| Compound | Space group | System | Functional | Remark | Result |
|---|---|---|---|---|---|
| monoclinic Ba3 In2 Rh2 (001) | C2/m, monoclinic | - | ML-r²SCAN+rVV10 | - | work function 2.44 eV |
| W7MoO16 | P-6m2 | - | ML-r²SCAN+rVV10 | without LO-TO splitting | highest zone-center phonon frequency 809 cm-1 |
| LaYTa8In8 | I4/mmm | - | ML-DFT (r2SCAN) | - | bulk modulus 112 GPa |
| SrO2(001) covered by TiIr3(110) | - | - | ML-r²SCAN+rVV10 | this method failed a lab check | work of separation 4.43 J/m² |
| orthorhombic Ba2 Cd1 Sb2 | Ibam, orthorhombic | potassium replacing barium, under the most favorable growth conditions for the defect | ML-r²SCAN+rVV10 with HSE06 band edges | further charges may be stable | formation energy with Fermi level in mid gap 0.12 eV |
| tetragonal Bi1 Sb2 Sn1 | P4/mmm, tetragonal | - | ML-hybrid DFT (HSE06) | - | estimated band gap 0.00 eV |
| MnC2S2 | P-1 | - | ML-hybrid DFT (HSE06) | - | estimated band gap 1.03 eV |
| trigonal Al1 La1 O6 W1 | P312, trigonal | - | ML-DFT (r2SCAN) | - | estimated band gap 3.43 eV |
| ScBiO2S | Cmcm | (130) surface | ML-DFT (r2SCAN) | - | ionization energy 5.27 eV |
| cubic Co1 La1 | Pm-3m, cubic | - | ML-DFT (r2SCAN) | - | phonon-limited resistivity at 300 K 30.0 μΩ cm |
| trigonal Cu3 Li2 Sn1 (0001) | P-3m1, trigonal | - | ML-r²SCAN+rVV10 | - | surface energy 0.98 J/m2 |
| cubic Al5 Li1 O8 (110) | F-43m, cubic | from the bulk band edges | ML-hybrid DFT (HSE06) | - | ionization energy 8.00 eV |